SnGaLuSr2O3 (101) surface (space group No. 129) / ML-r2SCAN / work function 2.94 eV
GaMgCa (11-20) surface (space group No. 160) / ML-r2SCAN / work function 3.49 eV
Ni3SiO6F6 (100) surface (space group No. 229) / ML-r2SCAN / work function 6.77 eV
Ga4Sn (100) surface (space group No. 139) / ML-r2SCAN / work function 4.23 eV